Values estimated by a neural network.

ML-HSE06 predicts that Y2SbAs [R-3m, #166] has a predicted electronic band gap of 0.0 eV.
ML-HSE06 predicts that AgBe2AlSe4 [I-42m, #121] has a predicted electronic band gap of 3.2 eV.
ML-HSE06 gives C8H24As6BiN2InS12 [R-3, #148] a predicted electronic band gap of 2.9 eV.
ML-HSE06 predicts that Tl2SbF5 [Cmcm, #63] has a predicted electronic band gap of 4.5 eV.